Crystal	Symmetry	Method	Bulk elastic modulus [GPa]
LiO₆SbTe	P3̄1c	ML-r2SCAN	76
In₂IrSn₂	C2/m	ML-r2SCAN	77
Eu3Rh4Co12	P63/mmc	ML-r2SCAN	138
Zn2GaTaO6	P21/m	ML-r2SCAN	191